Estimates, from a fitted model

For each compound: ML-estimated stiffness coefficient C13 [GPa]; ML-estimated melting point [kelvin]; ML-estimated formation enthalpy [eV/atom]; ML-estimated thermal conductivity [W m⁻¹ K⁻¹]; ML-estimated Debye temperature [K]
CdFe2ClF7: 28.1 932 -2.30 2.67 290